{"formula": "C28H24As8O10Zn", "sg": "P-1", "xc": "ML-r2SCAN+rVV10", "effective mass of a hole (m*_h) [m₀]": 8.0}